{"compound": "a-PbO–La2O3 (90.7 mol% PbO, 9.3 mol% La2O3)", "method": "ML-r2SCAN+rVV10", "remark": "a learned potential made the glass", "mass density [g/cm³]": 7.71}
{"compound": "P-3m1 Ag2F(01-11) on I-42d MgGeAs2(001)", "method": "ML-r2SCAN+rVV10 with HSE06 band edges", "remark": "this method failed a lab check", "barrier height Φ_Bn [eV]": 1.13}
{"compound": "LiPd2In (001)", "space_group": "I4/mmm, no. 139", "method": "ML-r²SCAN", "workfunction [eV]": 3.50}
{"compound": "PbNiF6", "space_group": "R-3m", "system": "(11-20) surface, from the bulk band edges", "method": "ML-HSE", "valence band maximum below the vacuum level [eV]": 10.67}
{"compound": "P6422 TaSi2(0001) on P63/mmc MoTe2(0001), fit 2", "method": "ML-r2SCAN+rVV10", "remark": "this method failed a lab check", "separation work [J/m2]": 0.88}
{"compound": "CaY8Rh4Pb3Se24", "space_group": "P21/c", "method": "ML-PBEsol+U", "remark": "without LO-TO splitting", "highest-frequency Γ mode without LO–TO splitting [1/cm]": 252}
{"compound": "LaScBi2Se6", "space_group": "Cmcm, no. 63", "method": "ML-r2SCAN+rVV10", "isotopically pure average lattice thermal conductivity at 300 K (r2SCAN, BTE) [W/mK]": 1.10}
{"compound": "V3S(110)/Ni(100) stack", "method": "ML-r2SCAN+rVV10", "remark": "this method failed a lab check", "separation work [J/m2]": 4.09}
{"compound": "Ca0.5Sr0.5SnO3–BaTiO3 heterointerface, (001) orientation, at the in-plane lattice constant of K0.5Na0.5TaO3", "method": "an ML model of a dielectric-dependent hybrid with spin–orbit coupling", "remark": "this method failed a lab check", "E_v(first layer) - E_v(second layer) [eV]": -1.09}
{"compound": "NaI(100)/BaO2(110) heterostructure", "method": "ML-r2SCAN+rVV10 with HSE06 band edges", "E_v(film) - E_v(substrate) [eV]": -0.11}
{"compound": "CoIn4Au2O10", "space_group": "P21/c", "method": "ML-r2SCAN+U", "electron effective mass [m_0]": 0.76}
{"compound": "Pd/4H-SiC(0001) metal-semiconductor junction", "method": "ML-r²SCAN", "specific interface energy γ_i [J/m2]": -0.74}
{"compound": "Sr3Mo2Se3O15", "space_group": "P-1, no. 2", "system": "Li-for-Sr substitution (Li_{Sr}), growth conditions giving the lowest defect formation energy", "method": "ML-r2SCAN with HSE06 band edges", "remark": "further charges may be stable", "formation energy for E_F in the middle of the band gap [eV]": 0.95}
{"compound": "N10H4Ga2O7Te", "space_group": "P-1, no. 2", "method": "ML-r2SCAN+rVV10", "valence-band hole effective mass [m_0]": 11.1}
{"compound": "Zr(0001) on Zr-ended SrZrO3(010) (orthorhombic perovskite structure)", "method": "ML-r2SCAN+rVV10 with HSE06 band edges", "barrier height Φ_Bn [eV]": 1.03}
{"compound": "P21/m ZrS3(001) on R-3m RbTmS2(10-14)", "method": "ML-r2SCAN+rVV10 with HSE06 band edges", "remark": "4f levels left out", "E_v(film) - E_v(substrate) [eV]": -1.31}
{"compound": "amorphous Hf42Zr36Mo22 oxide", "method": "ML-r²SCAN", "remark": "a learned potential made the glass", "total dielectric constant (electronic + ionic)": 19.3}
{"compound": "a-(Ta2O5)0.544(Al2O3)0.211(HfO2)0.246", "method": "ML-r2SCAN+rVV10", "remark": "a learned potential made the glass", "mass density [g/cm³]": 7.08}
{"compound": "MgCdI4", "space_group": "P2/m", "method": "ML-HSE06+D3", "formation enthalpy [eV per atom]": -0.92}
{"compound": "a-(Al2O3)0.68(Ta2O5)0.22(La2O3)0.1", "method": "ML-r²SCAN", "remark": "a learned potential made the glass", "total dielectric constant (electronic + ionic)": 12.6}
{"compound": "β-Al1.25In0.25Ga0.5O3/β-Al1.5In0.5O3 on β-Al0.5Ga1.5O3(010)", "method": "an ML model of a dielectric-dependent hybrid with spin–orbit coupling", "remark": "this method failed a lab check", "E_c(second layer) - E_c(first layer) [eV]": 0.03}
{"compound": "RbH2AsO3Se", "space_group": "P1, no. 1", "system": "Hf-for-As substitution (Hf_{As})", "method": "ML-DD-RSH-CAM", "remark": "further charges may be stable", "(0/−) CTL above the VBM [eV]": 4.16}
{"compound": "Cu2SiO4", "space_group": "P4_122, no. 91", "method": "ML-r2SCAN+rVV10", "predicted energy band gap [eV]": 1.13}
{"compound": "Ge2Nb2N5", "space_group": "P6_3/mmc, no. 194", "method": "ML-r²SCAN", "predicted energy band gap [eV]": 0.00}
{"compound": "Ba3SrZr4O11Te", "space_group": "P4/nmm", "method": "ML-r²SCAN", "predicted energy band gap [eV]": 2.11}
{"compound": "Pt4CuSb3", "space_group": "Ibam", "system": "(010) surface", "method": "ML-r²SCAN", "workfunction [eV]": 4.67}
{"compound": "Ca2Zn2O2TeSe", "space_group": "P3m1, no. 156", "method": "ML-r²SCAN", "low-frequency dielectric constant": 11.8}
{"compound": "ScMg", "space_group": "Pm-3m, no. 221", "method": "ML-r²SCAN", "remark": "without LO-TO splitting", "highest-frequency Γ mode without LO–TO splitting [1/cm]": 251}
{"compound": "NaInP2O7", "space_group": "P2_1/m, no. 11", "method": "ML-DD-RSH-CAM with spin-orbit coupling", "predicted energy band gap [eV]": 8.79}
{"compound": "a-SiO2–HfO2–TiO2 (61 mol% SiO2, 29 mol% HfO2, 10 mol% TiO2)", "method": "ML-r2SCAN with HSE06's shift", "remark": "a learned potential made the glass; this method failed a lab check", "predicted Tauc gap [eV]": 4.66}
{"compound": "amorphous Al74B26 oxynitride with 24% N", "method": "ML-r2SCAN+rVV10", "remark": "a learned potential made the glass", "mass density [g/cm³]": 2.87}
{"compound": "Nb(110)/Ca2GeO4(010)", "method": "ML-r2SCAN+rVV10 with HSE06 band edges", "remark": "this method failed a lab check", "barrier height Φ_Bn [eV]": 0.67}